formula & symmetry & method & remark & highest-frequency Γ mode without LO–TO splitting [cm-1] \\
\hline
monoclinic NaMg$_{2}$GaTe$_{4}$ & Pc, no. 7 & ML-r2SCAN+rVV10 & without LO-TO splitting & 267 \\